Estimated by a model fitted to DFT

ML-r2SCAN+rVV10 predicts that tantalum ditelluride (20-1) (C2/m) grown on rubidium calcium fluoride (110) (Pm-3m) (remark: this method failed a lab check: work of separation) has a work of separation of 0.27 J m⁻².
ML-r2SCAN+rVV10 gives yttrium phosphide (100) (Fm-3m) grown on calcium hydride (011) (Pnma) (remark: this method failed a lab check: work of separation) a work of separation of 0.87 J m⁻².
ML-r2SCAN+rVV10 predicts that potassium(110)/B-ended vanadium diboride (0001) (remark: this method has passed no lab check, and failed one on pairs that react) has a work of separation of 1.62 J m⁻².
ML-r2SCAN+rVV10 gives calcium(001)/lanthanum gallate (010) (remark: this method failed a lab check: a work of adhesion's change between two substrates) a work of separation of 3.36 J m⁻².